Estimated by a model fitted to DFT

Within estimated hybrid DFT (HSE06), diffusion of interstitial N in polar orthorhombic HfO2 (Pca21, #29) (+3 charge state) is found to have a migration barrier of 0.95 eV.